Note: every value here is a machine-learned estimate of the named method's result; none was calculated or measured. Some random noise has been added.

The estimated HSE06 hybrid DFT result for the pair binding energy (neutral pair from neutral constituents, positive if bound) of a vacancy of O next to Li on Sn's site in alpha-SnO (P4/nmm) is 1.9 eV.
For the binding energy (positive = bound) for neutral pair from neutral constituents for a defect pair of a Hf interstitial defect and Cl substituting for C in 4H-SiC (#186), the estimated HSE06 hybrid DFT value is 0.9 eV.
The table lists the estimated r2SCAN+rVV10 relaxed separation work (lower of the values for leaving the impurity on the film or on the substrate) for the Cd(0001)/NiGe(111) junction incorporating carbon at 4.9 atoms per nm² (remark: this method has passed no lab check, and failed one on pairs that react) as 0.53 J/m².
For the work of separation of a layer of TiN(001) on a substrate of CaF2(110) with 6.0 atoms of chlorine per square nanometre sandwiched between them (remark: not checked against measurements), estimated r2SCAN meta-GGA yields 0.51 J/m².
For the Cr_i defect added to the Zn3V cluster in Si, the incremental binding energy (separate cluster and interstitial minus the combined complex, all neutral) at the estimated HSE06 hybrid DFT level of theory is about 2.21 eV.
Method: estimated r2SCAN meta-GGA; property: work of separation; structure: Ag(111) in contact with VSi2(11-21) across an interface containing 7.6e14 atoms/cm² of oxygen (remark: not checked against measurements); value: 0.7 J/m².
With estimated HSE06 hybrid DFT, the attachment energy (one extra neutral interstitial joining a neutral cluster, positive if bound) for interstitial palladium added to a dopant-vacancy complex of composition Ga2V in diamond cubic Si is 2.87 eV.
Our estimated HSE06 hybrid DFT estimate of the E$_b$ (energy cost of separating the pair) for neutral defects for a Ta–C defect pair (Ta$_\text{i}$–C$_\text{Ge}$) in Ge is about 1.3 eV.
With the estimated r2SCAN+rVV10 functional, the relaxed work of adhesion for a layer of Mo(110) on a substrate of Si-terminated CoSi(111) with 5.0 atoms/nm² of boron sandwiched between them (remark: this method has passed no lab check, and failed one on pairs that react) works out to 4.78 J/m².
At the estimated r2SCAN meta-GGA level, the segregation energy (minimum dopant energy over interface sites minus its energy within the semiconductor) for amorphous Ta0.8B0.2O2.3 on Si3Ge(001) with a single nickel interstitial at the interface (remark: an idealized interface; a learned potential made the glass) is 0.3 eV.
Turning to the W(110)/Mo-terminated Mo2B(001) interface after the addition of chromium at a coverage of 0.56 ML (remark: this method has passed no lab check, and failed one on pairs that react), the estimated r2SCAN+rVV10 relaxed film-substrate work of separation amounts to about 5.1 J/m².
The estimated HSE06 hybrid DFT result for the binding energy (positive if they attract) (between neutral defects) of the Na$_{Ge}$-Ru$_{i}$ complex in zinc blende Si$_{0.5}$Ge$_{0.5}$ (alloy in an ordered configuration) is about 2.7 eV.
With estimated r2SCAN+rVV10, the relaxed film-substrate work of separation for the interface between Ag(001) and Al-terminated Ti2AlC(0001) containing 10.3 chlorine atoms per square nanometre (remark: this method has passed no lab check, and failed one on pairs that react) is 0.69 J/m².
In estimated HSE06 hybrid DFT, the sequential binding energy (energy with which the preformed neutral cluster holds one further neutral interstitial) associated with the Nb_i defect added to the dopant-decorated vacancy Sn4V in elemental silicon-I is 1.8 eV.
